Estimates for ideal, clean interfaces

## rhombohedral Bi4Se3 (0001)/body-centered cubic W (111) junction
ML-r2SCAN+rVV10 results
separation work: 2.2 J/m²

## Cd (0001) bonded to BaF2 (110)
ML-r2SCAN+rVV10 results
remark: this method failed a lab check: a work of adhesion's change between two substrates
ideal work of separation (W_sep): 0.4 J/m²

## hexagonal Cr2AlC (0001)/tetragonal LaOF (101) junction
ML-r2SCAN+rVV10 results
remark: this method failed a lab check: work of separation
separation work: 1.1 J/m²

## inverse perovskite Ti3AlN (110)/β-ZrMo2O8 (001) junction
ML-r2SCAN+rVV10 results
remark: this method failed a lab check: work of separation
separation work: 4.2 J/m²

## cubic CdS (111)A/rhombohedral SbI3 (01-12) junction
ML-r2SCAN+rVV10 results
separation work: 0.6 J/m²

## Pm-3m TiRe(111) on R-3m RbTmO2(10-14)
ML-r2SCAN+rVV10 results
remark: this method failed a lab check: work of separation
separation work: 1.7 J/m²

## hexagonal WC (10-11)/orthorhombic GeSe (100) junction
ML-r2SCAN+rVV10 results
remark: this method failed a lab check: work of separation
separation work: 2.3 J/m²

## cubic InP (110)/SnSe (010) (Cmcm) junction
ML-r2SCAN+rVV10 results
separation work: 0.4 J/m²

## I4/mmm NbPd3(001) on F-43m CuI(110)
ML-r2SCAN+rVV10 results
remark: this method failed a lab check: work of separation
separation work: 1.6 J/m²

## tetragonal MoO2 (001)/CdI2-type PdTe2 (0001) junction
ML-r2SCAN+rVV10 results
separation work: 1 J/m²

## Re(0001) on Li3PO4(110) (lithiophosphate structure)
ML-r2SCAN+rVV10 results
remark: this method failed a lab check: a work of adhesion's change between two substrates
ideal work of separation (W_sep): 0.7 J/m²

## hexagonal Zr5Si3 (10-10)/hexagonal PdTe (10-10) junction
ML-r2SCAN+rVV10 results
separation work: 2.7 J/m²

## cubic Fe (100)/hexagonal NdGa2 (10-12) junction
ML-r2SCAN+rVV10 results
separation work: 3.1 J/m²

## monoclinic Y2SiO5 (11-1)/monoclinic GaTe (20-1) junction
ML-r2SCAN+rVV10 results
separation work: 0.4 J/m²

## tetragonal Pt2Si (112)/cubic CoAl (110) junction
ML-r2SCAN+rVV10 results
separation work: 4.2 J/m²

## cubic LaMg2 (100)/NaCl-type InTe (100) junction
ML-r2SCAN+rVV10 results
separation work: 2.1 J/m²